Estimates, from a fitted model

ML-estimated band gap E_g [eV]:
Be2InCuTe4 (I-42m) = 1.63
CsKAs$_2$O$_6$ = 4.79
Eu$_5$Sn$_3$O$_{12}$ = 2.52
GeS$_{0.6}$Si$_{0.4}$ = 1.28
SbBrO (Pmmn) = 3.04
Mn(OAg)$_2$ = 1.36
KHMoO$_4$ = 4.30
RbMnCl$_3$ = 5.38